Machine-learning estimates, not calculations

| crystal | symmetry | case | functional | remark | result |
|---|---|---|---|---|---|
| low quartz (SiO2) | - | nearest-neighbor pair of a F_i interstitial and a C interstitial | ML-estimated HSE06 | shallow levels aren't counted | location of ε(+1/0) above the valence band edge 3.56 eV |
| HfZrO4 | Pc | Y occupying one Hf site in the first coordination shell of the Cr interstitial, an ordered alloy | ML-estimated HSE06 | shallow levels aren't counted | transition level above valence band (+1/0) 3.06 eV |